Estimates, from a fitted model

Columns: ML-estimated band-gap energy [electronvolts]; ML-estimated Debye temperature [kelvin]; ML-estimated thermal conductivity [W/m·K]; ML-estimated enthalpy of formation from the elements [eV/atom]; ML-estimated high-frequency dielectric constant
CdGaSbSe [R3m] 0.99 220 4.6 -0.43 10
Al0.13Ga0.87N 3.64 640 29 -0.84 4.9
Cs0.5Rb1.5NaVCl6 2.52 190 0.8 -1.99 2.8
Bi0.94Sb1.06Te3 0.16 160 1.2 -0.13 42
Ga2HgS0.16Se3.84 1.97 200 1.2 -0.61 7.3
Ba4La2Er2BeTe11 1.29 180 0.53 -1.68 7.4
Ga0.95Al0.05N 3.43 630 48 -0.77 5.0
EuPCuS4 2.16 250 1.3 -1.05 5.7
NiS0.95O0.05 0.42 380 11 -0.53 12
NaNdGa3.3In0.7S8 2.90 260 1.0 -1.22 5.4
tetragonal Be6Ge5S16 [I4/mmm] 2.90 340 4.4 -0.75 5.3
ZnRe2O6 0.30 440 5.0 -1.68 11
MgSi0.97Hf0.03O3 8.24 800 8 -3.24 2.7
Na3PdCuSe4 1.00 200 0.9 -0.72 7.5
Li2K2GeO4 5.32 410 1.9 -2.14 2.7
CsS4PZn 3.70 200 1.1 -0.95 4.0